Machine-learning estimates, not calculations

compound & space group & case & method & remark & result \\
\hline
SiC & - & Zn_Si–V_Si pair in charge state 0, 4H & ML-estimated r2SCAN & - & energy barrier for diffusion (excluding formation) 4.9 eV \\
monoclinic ZrO2 & P21/c & nearest-neighbor pair of an extra, interstitial Co atom and a Fe_Zr substitution & ML-predicted HSE06 & - & complex binding energy for total charge +1 1 eV \\
polar orthorhombic HfO2 & - & N at an O site beside N at an O site & ML-estimated HSE06 & - & binding energy with the Fermi level at mid-gap -0.22 eV \\
AlAs & F-43m & migration of interstitial Ga, zinc-blende, charge -1 & estimated r2SCAN & - & rate-limiting migration barrier 0.94 eV \\
cubic In2O3 & - & 1NN complex of one P atom in place of a host In atom with a single Na interstitial & ML-predicted HSE06 & - & complex binding energy for total charge +2 0.08 eV \\
Al2O3 & - & Ta on the Al site paired with a Al vacancy in the -1 charge state, θ-phase & ML-predicted r2SCAN & - & migration barrier 2.84 eV \\
InGaZnO4 & P2/m & B migration by the interstitial mechanism, ordered crystalline, charge +1 & ML-estimated HSE06 & - & migration barrier 1.37 eV \\
wurtzite AlN & - & S_N with a neighbouring V_N in the +4 charge state & ML-r2SCAN & - & activation energy for migration 2.79 eV \\
2H-MoS2 & P63/mmc & Fe on Mo's site next to a vacancy of Mo & ML-estimated HSE06 & shallow levels aren't counted & transition level above valence band (0/-1) 0.2 eV \\
wurtzite ZnO & P63mc & nearest-neighbor pair of a C interstitial and a missing O atom & ML-estimated HSE06 & - & binding energy (positive if they attract) (v_O(0) + C_i(0) → v_O–C_i(0)) 1.08 eV \\
zinc-blende GaAs & - & complex of Be in place of one Ga atom and F at an As site & ML-estimated HSE06 & shallow levels aren't counted & thermodynamic charge transition level (+1/-1) from the valence band 0.99 eV \\
α-quartz SiO2 & P3221 & Ca_Si substitution beside carbon at an oxygen site & ML-HSE06 & shallow levels aren't counted & transition level below conduction band (-1/-2) 2.02 eV \\
monoclinic Ga2O3 & - & Li_Ga-Mn_i pair & ML-predicted HSE06 & shallow levels aren't counted & E_C − ε(+2/+1) 3.24 eV \\
β-Si3N4 & - & Cr_i carrying total charge +3 & surrogate r2SCAN & - & migration barrier 0.52 eV \\
bixbyite Y2O3 & - & Ga substituting for Y paired with a H_i interstitial & ML-HSE06 & - & binding energy with pair and constituents neutral 0.91 eV \\
cubic BAs & F-43m & Si_B-Cl_i pair & ML-predicted HSE06 & - & binding energy (positive if they attract) (Si_B(+1) + Cl_i(-1) → Si_B–Cl_i(0)) 0.72 eV \\
fluorite CaF2 & - & complex of N occupying one F site and an interstitial Cl atom at nearest-neighbour separation & surrogate HSE06 & - & pair binding energy (N_F(-1) + Cl_i(-1) → N_F–Cl_i(-2)) 0.11 eV \\
ZnS & F-43m & La interstitial with charge +3, zinc-blende & estimated r2SCAN & - & kinetic barrier to long-range diffusion 1.47 eV \\
rutile SnO2 & - & Mo on Sn's site next to a vacancy of O & ML-HSE06 & - & energy gain upon Mo_Sn(0) + v_O(0) → Mo_Sn–v_O(0) 0.52 eV \\
C & Fd-3m & P on C's site next to interstitial Cr & ML-estimated HSE06 & - & binding energy (positive if they attract) (P_C(+1) + Cr_i(+1) → P_C–Cr_i(+2)) -0.85 eV \\
diamond cubic Si & - & Li_i-Ni_i pair & ML-HSE06 & - & binding energy of the pair in charge state +1 0.08 eV \\
hexagonal La2O3 & - & Ga on the La site paired with a vacancy on the La site & estimated HSE06 & shallow levels aren't counted & transition level above valence band (-3/-5) 4.7 eV \\
rhombohedral LaAlO3 & - & W on the Al site beside substitutional Ca on the La sublattice & ML-predicted HSE06 & shallow levels aren't counted & transition level above valence band (-1/-2) 5.17 eV \\
TiSi2 & Fddd & F migration by the vacancy mechanism, C54, on Ti's site, paired with a vacancy of Ti & ML-r2SCAN & - & energy barrier for diffusion (excluding formation) 3.81 eV \\